Rough figures, taken from calculations and perturbed at random.

For a system consisting of the junction between SrSnO<sub>3</sub> and CaZr<sub>0.25</sub>Sn<sub>0.75</sub>O<sub>3</sub> grown on SrSnO<sub>3</sub>(001) (remark: this method failed a lab check: barrier for electrons), the approximate dielectric-dependent hybrid + spin-orbit coupling conduction band step from SrSnO<sub>3</sub> to CaZr<sub>0.25</sub>Sn<sub>0.75</sub>O<sub>3</sub> is about 0.99 eV.
According to approximate DFT-r2SCAN, the segregation energy from bulk Si for Br as an interstitial at the interface of Si0.75Ge0.25 on Si(001) (1.69×10¹⁴ per cm²) (remark: the alloy is an ordered stand-in) equals -0.2 eV.
Entry for S_Ge or S_Si at the Si<sub>0.75</sub>Ge<sub>0.25</sub>/Si(001) interface (0.84×10¹⁴/cm²) (remark: the alloy is an ordered stand-in): approximate DFT-r2SCAN segregation energy E<sub>seg</sub> from the Si<sub>0.75</sub>Ge<sub>0.25</sub> interior = about 0.00 eV.
Within the approximate HSE06 + spin-orbit coupling approximation, the segregation energy with respect to a bulk site for substitutional P on Si site 1 (2 Ge and 2 Si neighbors) in layer 1 of the a-Ti<sub>0.33</sub>(Si,Ge)0.67/Si<sub>0.5</sub>Ge<sub>0.5</sub> interface (sample 2) takes the value about -1.02 eV.
What does approximate DFT-HSE06 give for the binding energy of the complex for neutral pair from neutral constituents (positive = bound) of gallium incorporated on the cadmium sublattice paired with sodium incorporated on the cadmium sublattice in CdTe? about 1.80 eV.
Modelling zinc interstitial migration in SnO<sub>2</sub> (#136, rutile, doubly positive) (remark: The lowest form's or the saddle's largest moves, in the smaller cell and then in HSE06, add up to over 0.8 Å, so HSE06's value is less sure) with approximate DFT-r2SCAN, one finds that the upper limit of the migration energy for three-dimensional diffusion is 2.5 eV.
